Predictions of a model fitted to DFT (not simulated directly)

Task: estimate the ML-HSE06 result for the (001) facet of double perovskite Sr2YBiO6 (from the bulk band edges).
Answer: ionization potential 5.89 eV

Q: What does ML-HSE06+D3 give for boron(III) fluoride (No. 36)?
A: The energy of formation is -2.98 eV per atom.

Q: What does ML-r2SCAN give for a-Ge18Se41Te41 (remark: a learned potential made the glass)?
A: The static dielectric constant is 15.9.

Task: estimate the ML-r2SCAN result for NbIr in contact with AlGaN2 (0001).
Answer: interface energy 1.07 J/m²

Task: estimate the ML-r2SCAN result for the (001) facet of TiMoH2 (No. 59).
Answer: adsorption energy of F by r2SCAN -1.44 eV

Q: What does ML-PBEsol give for CaLaBi (I4/mmm)?
A: The bulk modulus is 42.6 GPa.

Q: What does ML-r²SCAN+U give for Ac2NiOsO8 (P-1)?
A: The bulk modulus is 106 GPa.

Task: estimate the ML-r2SCAN result for Ni solute in Ta at 900 K.
Answer: free energy of segregation to grain boundaries -1.30 eV

Q: What does ML-r2SCAN give for pyrochlore ytterbium digermanate?
A: The energy of formation is -2.67 eV per atom.

Q: What does ML-r2SCAN give for Sc3TiN4 (No. 166)?
A: The plasma frequency is 3.90 eV.

Q: What does ML-r2SCAN give for the (103) facet of Cs2PbSi (No. 112) (from the bulk band edges)?
A: The ionization potential is 2.11 eV.

Task: estimate the ML-r2SCAN result for the (210) facet of ZrRu2 (No. 62).
Answer: surface energy 2.36 J/m²

Q: What does ML-r²SCAN+rVV10 with HSE06 band edges give for Fm-3m NdSe(100) on F-43m CdTe(110) (remark: this method failed a lab check; 4f levels left out)?
A: The electron barrier is 0.11 eV.

Task: estimate the ML-r2SCAN result for a-Si0.72Ti0.28O2 (remark: a learned potential made the glass).
Answer: formation energy -2.94 eV/atom

Q: What does ML-HSE06 + SOC give for Ge0.21875Si0.78125/Sn0.03125Si0.96875 on Si0.25Ge0.75(001) (remark: this method failed a lab check)?
A: The electron barrier from the first layer into the second is -0.11 eV.

Task: estimate the ML-HSE06 result for Y10Ge3Sb3 (No. 189).
Answer: predicted band gap 0.00 eV